In2MgPbCl6 (R-3) by ML-r2SCAN+rVV10 shifted to the HSE06 gap → 589 nm birefringence 0.045
CrSr2OF5 (P21/m) by ML-r2SCAN+U shifted to the HSE06 gap → 589 nm birefringence 0.048
Nb4Rb6S25 (C2/c) by ML-r2SCAN+rVV10 shifted to the HSE06 gap → 589 nm birefringence 0.26
Cs4RbNa3H8 (R-3m) by ML-r2SCAN+rVV10 shifted to the HSE06 gap → 589 nm birefringence 0.0059
BaSr2Mg2Zn2Se7 (Pnma) by ML-r2SCAN+rVV10 shifted to the HSE06 gap → 589 nm birefringence 0.035
CsGeNbO5 (P21/c) by ML-r2SCAN shifted to the HSE06 gap → 589 nm birefringence 0.073
RhZnLiBr6 (P-31c) by ML-r2SCAN shifted to the HSE06 gap → 589 nm birefringence 0.064
FeBeI4O12 (P-1) by ML-r2SCAN+rVV10 shifted to the HSE06 gap → 589 nm birefringence 0.164
FeBr3O9 (P63) by ML-r2SCAN shifted to the HSE06 gap → 589 nm birefringence 0.089
Rb3Np2PuS6 (C2/m) by ML-r2SCAN+rVV10 shifted to the HSE06 gap → 589 nm birefringence 0.77
K3CaAs2O8 (C2/m) by ML-r2SCAN shifted to the HSE06 gap → 589 nm birefringence 0.40
Cs4CrOsBr9 (R-3) by ML-r2SCAN+rVV10 shifted to the HSE06 gap → 589 nm birefringence 0.047